# Approximate values from a learned model (not calculations)

| Crystal | Space group | Method | Real part of the dielectric constant at a wavelength of 633 nm |
|---|---|---|---|
| tungsten silver nitride (W4AgN3) | P6_3/mmc | ML-DFT (r2SCAN) | 2.4 |
| intermetallic PtCuAl | P6/mmm | ML-DFT (r2SCAN) | -11.4 |
| In3Ir | Immm | ML-DFT (r2SCAN) | 3.2 |
| Ca3 Cu18 Rh5 Si2 Zn3 | Pbcm | ML-DFT (r2SCAN) | -7.2 |